Estimates from a network trained on simulations for materials that may not exist (not first-principles results).

## ScMnCoB2 in I-4m2
ML-DFT-r2SCAN results
shear modulus G: 115 GPa